compound, symmetry, theory, conduction-band effective mass [m_0]
tetragonal Mg2Be4H3N3, "I-42d, No. 122", ML-r2SCAN, 0.68
rhombohedral Na4BiY3S8, "R-3m, No. 166", ML-r2SCAN, 0.68
SrSiI6, Fm-3m, ML-r2SCAN, 0.29
orthorhombic Sr2La2O5, "Cmcm, No. 63", ML-r2SCAN+rVV10, 0.90
orthorhombic LiAgCaCl4, "Imma, No. 74", ML-r2SCAN+rVV10, 0.47
monoclinic Cu3Ta7O19, "P2_1/m, No. 11", ML-r2SCAN+U, 1.42
hexagonal Ca10AlIn2F27, "P6_3/mmc, No. 194", ML-r2SCAN, 3.3
orthorhombic Cs4AgBr3, "Cmmm, No. 65", ML-r2SCAN+rVV10, 0.78
cubic ordered GaSb0.25As0.75, "P-43m, No. 215", ML-r2SCAN+rVV10, 0.058
trigonal SrSn2(DyO3)2, "P-3, No. 147", ML-r2SCAN+rVV10, 0.82
Mg2InNbO6, R3, ML-r2SCAN, 1.97
K4Na2Hf3As6O24, P21, ML-r2SCAN, 0.56
C12H8N6O2S2, P-1, ML-r2SCAN+rVV10, 4.5
monoclinic Y2Ag3BiSe6, "C2/m, No. 12", ML-r2SCAN, 0.41
monoclinic KBN2H6, "P2_1, No. 4", "ML-HSE06 with spin-orbit coupling where it matters, over all directions", 0.89
tetragonal neodymium pyrogermanate, "P4/nmm, No. 129", ML-r2SCAN, 0.43
orthorhombic Ca2ZrSe4, "Pbam, No. 55", ML-r2SCAN+rVV10, 0.67
triclinic ordered In3SbTe0.5SeS3.5, "P-1, No. 2", "ML-r2SCAN, over all directions", 0.36
orthorhombic CeCoInCl6, "Pnn2, No. 34", ML-r2SCAN+U+rVV10, 48
orthorhombic Sc3InTe6, "Cmc2_1, No. 36", ML-r2SCAN+rVV10, 0.80
monoclinic BaPr2MnS4O4, "P2_1, No. 4", ML-r2SCAN, 5.3
monoclinic NaCr5S8, "Cm, No. 8", "ML-r2SCAN+rVV10, without spin-orbit coupling, over all directions", 2.35
ZnBeTe2, I-42d, ML-r2SCAN+rVV10, 0.41
monoclinic C5H9ClBr6O2, "P2_1, No. 4", ML-r2SCAN+rVV10, 5.1
orthorhombic CsCd2F5, "Cmcm, No. 63", ML-r2SCAN, 0.50
rhombohedral LaY3(BO3)4, "R32, No. 155", ML-r2SCAN, 14.7
orthorhombic Au4SiSe4, "Pban, No. 50", ML-r2SCAN+rVV10, 0.39
orthorhombic Cu2ZnIn2S5, "C222_1, No. 20", ML-r2SCAN+rVV10, 0.135
triclinic cobalt pyroarsenate, "P1, No. 1", ML-r2SCAN+U, 0.43
BiCu3O2(SeO3)2Br, Pmmn, ML-r2SCAN+rVV10, 1.91
triclinic C18H46Cl2Se2O2Si2, "P-1, No. 2", ML-r2SCAN+rVV10, 2.18
orthorhombic Tl2BeCl4, "Pnma, No. 62", ML-r2SCAN+rVV10, 0.76